A fitted model's guesses for known or invented materials (not simulated directly).

* β-Ga2O3–β-AlGaO3 heterointerface, pseudomorphic on β-Al1.25In0.25Ga0.5O3(−201): an ML model of a dielectric-dependent hybrid + SOC (remark: this method failed a lab check) VBM of the first layer relative to the second layer 0.20 eV
* ordered Zn6Si0.25Sn0.75O8 (space group P2_1/m): ML-r2SCAN hole mass 2.88 m_0
* Sc4Si2Ge (space group C2/m): ML-HSE06 estimated Eg 0.00 eV
* IrBa2BiO6 (space group C2/m): ML-r2SCAN electron band mass 2.68 m_0
* amorphous niobium germanium oxide (Ge/(Nb+Ge) = 0.03): ML-r2SCAN (remark: a learned potential made the glass) εs 23.7
* Ge5O8 (space group C2/m): ML-r²SCAN+U formation enthalpy -1.66 eV/atom
* Y3GaBSb9Se21 (space group P-1): ML-r2SCAN isotopically pure average lattice thermal conductivity at room temperature (r2SCAN, BTE) 0.57 W/mK
* Y2HfO5 (space group C2/c): ML-r2SCAN hole mass 2.86 m_0